Calculated results with some random noise added

crystal & space group & case & method & remark & result \\
\hline
zinc-blende AlAs & - & mobile interstitial Si carrying total charge +2 & approximate HSE06 & At the highest saddle the closed shell isn't the lowest electronic state & migration barrier (in all three dimensions) 2.23 eV \\
GaAs & F-43m & Br_i(+1), zinc-blende & approximate HSE06 & - & migration barrier (in all three dimensions) 0.79 eV \\
rhombohedral YOF & - & H interstitial in the +1 charge state & approximate HSE06 & - & long-range migration barrier (within the (0 0 1) plane) 0.47 eV \\
Hf0.5Zr0.5O2 in hafnia's polar orthorhombic form, with Hf and Zr in alternate (001) planes & - & F interstitial in charge state -1 & approximate r2SCAN & - & migration energy (along [0 0 1]) 0.92 eV \\